Estimated by a model fitted to DFT

Compound	Method	Remark	W_sep [J m-2]
Fm-3m Fe3Si(110) on Pm-3m TlCl(110)	estimated r2SCAN+rVV10	this method failed a lab check: work of separation	0.95
SnO2(100) (P4_2/mnm)/Ca3WO6(10-1) (P2_1/c) stack	estimated r2SCAN+rVV10	-	2.39
GeTe(110) (Fm-3m)/GaAs(110) (F-43m) stack	estimated r2SCAN+rVV10	-	0.79
P63/mmc Ho(0001) on P-6m2 WC(11-20)	estimated r2SCAN+rVV10	-	3.92